Predictions of a model fitted to DFT for real and hypothetical materials.

Within ML-r²SCAN, I in hcp Co at 850 K is found to have a free energy of segregation to grain boundaries of -1.13 eV.
the β-In$_{0.25}$Ga$_{1.75}$O$_{3}$/β-Al$_{1.25}$In$_{0.25}$Ga$_{0.5}$O$_{3}$ heterojunction on a ($\bar{2}$01) β-In$_{0.25}$Ga$_{1.75}$O$_{3}$ substrate was studied in an ML model of a dielectric-dependent hybrid+SOC (remark: this method failed a lab check), where its electron barrier from the first layer into the second equals 0.75 eV.
Hg in Ag at 550 K was studied in ML-r²SCAN, where its free energy of segregation to grain boundaries equals -0.14 eV.
Within ML-HSE06, In1 K1 S2 (space group R$\bar{3}$m) is found to have an electronic permittivity of 4.93.